Estimates, from a fitted model

For each compound: ML-estimated volume per atom V₀ [Å³]; ML-estimated bulk modulus K [GPa]; ML-estimated shear modulus [gigapascals]
K2Mg4Ge8O21 | 12.60 94 47.8
europium gallium arsenide Eu5Ga4As6 | 25.7 52 33.2
ISe0.06S1.84 | 31.7 10.3 6.0
Mn3Tm4SnNi2Ge5 | 17.74 104 56
Mn2BiWKr2 | 21.7 49.0 23.6
Cs2Si3HgSe8 | 30.6 18.1 9.5
Li-Mo-Pb compound LiMoPb | 18.36 69 37.4
Ag2NaAsO4 | 14.19 67 13.7
europium thulium oxide EuTm5O | 26.9 52 31.8
RbAl7 | 22.1 53 28.8
Sb5BrO7 | 18.31 30.1 19.6
thallium tin iodide TlSnI3 (Pnma) | 39.6 16.9 7.9
Ge2Ni2Y | 16.02 121 49.4
sodium strontium gallium nitride NaSrGaN2 | 14.80 87 56
ZnGa4As4S | 22.1 74 41.8
Pr-In-Zn compound PrIn2Zn2 | 22.3 65 34.7
Bi-Co-Pt compound BiCoPt2 (F-43m) | 16.44 169 42.3
strontium zinc gallium sulfide SrZnGa2S5 | 22.1 46.3 25.5
VH2InO5 | 11.15 63 31.4
calcium bismuth niobium oxide Ca2BiNbO6 | 13.74 105 55
LaTaBr5O16 | 15.89 29.8 16.3
LaH6IO4 | 12.77 28.7 12.8
Pr2H8S3O16 | 10.78 49.0 20.1